Estimated by a model fitted to DFT

crystal; case; theory; remark; result
4H-carborundum; defect pair of a Cr interstitial defect and a Pd atom occupying a C lattice site; ML-HSE06; -; binding energy (positive if they attract) (Pd_C(-1) + Cr_i(0) → Pd_C–Cr_i(-1)) 1.87 eV
monoclinic hafnium(IV) oxide; defect pair of a H interstitial defect and an As atom occupying a Hf lattice site; ML-HSE06; shallow levels aren't counted; transition level above valence band (0/-2) 4.17 eV